Estimates, from a fitted model

Table. ML-estimated hardness [GPa].
Rb3V2AsO11, 2.20
Mn2.15B1.95Ir5N0.05, 6.6
La3In5O12, 8.9
MoCoNi [Fm-3m, No. 225], 5.2
NdMnC2, 10.9
Hf3Ni2, 8.0
CaNd2Ge2, 3.82
Ti0.43Pt1.57, 3.86
AgScTe2, 1.34
LaHo2AsO7, 7.9
Mn2.15Ir5B1.5O0.5, 8.3
Cs2Sn(AsS3)2, 0.67
GeFe2, 4.77
Zr1.1Pt0.9, 7.3
PdFeMnB2, 9.2
Ti0.83Al0.17N, 22.6